Surrogate-model predictions

compound  space group  system  functional  remark  result
monoclinic HfO2  P21/c  Ca on Hf's site next to Si on O's site  ML-predicted hybrid DFT (HSE06)  shallow levels aren't counted  transition level above valence band (-3/-4) 4.25 eV
wurtzite AlN  P63mc  Ag on Al's site next to Fe on Al's site  estimated hybrid DFT (HSE06)  shallow levels aren't counted  transition level above valence band (0/-1) 1.19 eV